Machine-learning estimates, not calculations

When molybdenum(110) on top of Ta3AlC2(0001) is calculated with ML-estimated r²SCAN+rVV10, the interfacial work of separation is 5.59 J/m². We ran ML-estimated r²SCAN+rVV10 on bismuth(0001) on top of strontium titanate (100) (remark: this method failed a lab check: work of separation) and found that its interfacial work of separation is 0.42 J/m². When VRh3(100) on top of calcium sulfide (100) is calculated with ML-estimated r²SCAN+rVV10 (remark: this method failed a lab check: work of separation), the interfacial work of separation is 1.38 J/m². When PrMg2(111) on top of hexagonal carbon(0001) is calculated with ML-estimated r²SCAN+rVV10, the interfacial work of separation is 0.78 J/m². When P63/mmc La(0001) on I4/mmm MoSi2(110) is calculated with ML-estimated r²SCAN+rVV10, the interfacial work of separation is 2.85 J/m². When Sr2Nb5O9(001) on top of RbO(001) is calculated with ML-estimated r²SCAN+rVV10 (remark: this method failed a lab check: work of separation), the interfacial work of separation is 0.73 J/m². When palladium silicide (0001) on top of niobium-tin(111) is calculated with ML-estimated r²SCAN+rVV10, the interfacial work of separation is 3.8 J/m². When Co2FeAl(111) on top of Ti2GaN(0001) is calculated with ML-estimated r²SCAN+rVV10, the interfacial work of separation is 5.02 J/m².